Provenance: each value below was estimated by a machine-learned model emulating the named method, and none was calculated or measured. Some random noise has been added.

For reference, the ML-estimated HSE06 association energy (positive means attraction) for neutral defects for the Ba-B pair (Ba$_{Ge}$–B$_{Si}$) in zincblende SiGe (ordered arrangement of the alloy atoms) is 1.16 eV.
The ML-estimated r²SCAN functional places the interfacial segregation energy for the Ta_i defect at the junction of CuTe (relaxed from COD 1526237) and Si(110) (remark: an idealized interface) at -3.1 eV.
In the case of Cr_Si–Re_Si in diamond cubic Si (Fd-3m), the binding energy (positive if they attract) (between neutral defects) from ML-estimated HSE06 is 1.5 eV.
Estimated dopant segregation energy (best interface site relative to the semiconductor interior, negative if the interface is preferred) for the NiGa/Si(001) interface with one Ru atom in an interstitial position (remark: an idealized interface) (ML-estimated r²SCAN): about -3.02 eV.
The binding energy for neutral defects (energy cost of separating the pair) for the bromine–arsenic complex (Br$_{\mathrm{O}}$–As$_{\mathrm{Zn}}$) in wurtzite zinc oxide (No. 186), according to ML-estimated HSE06, is -0.4 eV.
The segregation energy (final minus initial energy as the dopant leaves the semiconductor interior for the best interface site) that ML-estimated r²SCAN assigns to substitutional Ge at the junction of Ir and Si(110) (remark: an idealized interface) is 0.2 eV.
Our ML-estimated HSE06 estimate of the binding energy (positive if they attract) (between neutral defects) for W on Al's site next to interstitial H in theta-Al2O3 (C2/m) is about 1.41 eV.
This section concerns the vacancy-dopant cluster Te3V in Si-I with Zr at an interstitial site attached (remark: all defects neutral), whose interstitial trapping energy in ML-estimated HSE06 is 1.1 eV.
Method: ML-estimated HSE06; property: interstitial trapping energy (energy before capture minus energy after, neutral charge states throughout); structure: the F interstitial bound to a vacancy whose nearest neighbours include three Mg in silicon; value: 3.7 eV.
The ML-estimated r²SCAN value of the dopant segregation energy for the Hf_i defect placed at the Rh-on-Ge(001) interface (remark: an idealized interface) is -4.1 eV.
For the Hf_i defect trapped by a vacancy decorated with three Te on adjacent substitutional sites in germanium (Ge), the interstitial trapping energy (energy before capture minus energy after, neutral charge states throughout) expected from ML-estimated HSE06 is 1.4 eV.
Applied to RuAl(110) bonded to YF3(111) with an amount of Mn equivalent to 0.44 ML in between (remark: not checked against measurements), ML-estimated r²SCAN gives the work of separation (relaxed, with the impurity staying on whichever surface gives the lower energy) as 0.8 J m⁻².
With ML-estimated HSE06, the total binding energy (energy released on assembling the neutral cluster from isolated neutral defects) for a vacancy decorated with one Te and one S on adjacent substitutional sites in Ge is 4.8 eV.
